These notes report only estimates from a machine-learned model of what the named methods would give, not calculations or measurements. Some random noise has been added.

ML-estimated HSE06 predicts the defect-defect binding energy for interstitial Fe immediately neighbouring one Sc atom in an interstitial position in SiGe, ordered as zinc blende (the real alloy is random) (remark: all defects neutral) to be 1.4 eV.
Method: ML-estimated HSE06; property: defect binding energy (pair and separate parts all uncharged, positive means bound); structure: the nearest-neighbour configuration of a single Be atom replacing Ge and a single Sn atom replacing Ge in SiGe, ordered as zinc blende (the real alloy is random); value: 0.28 eV.
Applied to interstitial Ru at the boundary between Ge(001) and a film of Yb3Si5 (AlB2 type with ordered vacancies) (remark: an idealized interface), ML-estimated r2SCAN gives the minimum segregation energy (interface minus semiconductor interior, at the most favourable site) as -3.3 eV.
Estimated binding energy for an extra N atom between lattice sites paired with one C atom in place of a host O atom at nearest-neighbour distance in ZrSiO4 (remark: all defects neutral) (ML-estimated HSE06): 4.7 eV.
Entry for an interstitial Ru atom at the interface that Si(001) forms with Tl (remark: an idealized interface): ML-estimated r2SCAN segregation energy (negative when the best interface site is more stable than a site inside the semiconductor) = -1.1 eV.
ML-estimated HSE06 pair stabilization energy (energy saved by combining two neutral defects into a neutral complex) for SiGe, ordered as zinc blende (the real alloy is random) with an interstitial Hf atom sitting right next to the As_Si substitutional defect: about 0.7 eV.
Entry for the Mo(110)/V-ended V3Si(001) (A15 structure) interface after the addition of 5.7 atoms of H per square nanometre (remark: this method has passed no lab check, and failed one on pairs that react): ML-estimated r2SCAN+rVV10 film-substrate work of separation (including relaxation, with the impurity remaining on the surface where it is more stable) = 4.00 J/m².
The value we adopt for the ML-estimated HSE06 neutral-pair binding energy of a defect pair in HfSiO4 with substitutional Be on the Hf site next to the V_O defect is about 6.5 eV.
The ML-estimated HSE06 pair dissociation energy (energy needed to split the neutral pair into isolated neutral defects) for a vacant O site paired with Zn substituting for Ce at nearest-neighbour distance in fluorite CeO2 is 2.9 eV.
